Estimated by a model fitted to DFT

| Formula | Functional | Work of separation (WoS) [J/m2] |
|---|---|---|
| Cmcm ZrTe5(021) on Pm-3m ScPt(110) | estimated r2SCAN+rVV10 | 1.56 |